Surrogate-model predictions

Calculations on vacancy-assisted Ca on Cd sites (with V_Cd), q = -2 in CdTe in F-43m (zinc-blende) with surrogate r2SCAN yield a migration enthalpy of 1.29 eV. Calculations on P_Ga bound to a nearest-neighbour Ga vacancy in charge state -1 in Ga2O3 (β-phase) with estimated r2SCAN yield an energy barrier for diffusion (excluding formation) of 3.65 eV. Calculations on the Cd_Al–V_Al complex, q = -3 in Al2O3 (θ-phase) with ML-predicted r2SCAN yield a migration energy of 2.49 eV. Calculations on vacancy-mediated Y diffusion in TiO2 in P42/mnm (rutile, on Ti's site, paired with a vacancy of Ti, charge -5) with ML-predicted HSE06 yield a migration barrier of 1.97 eV.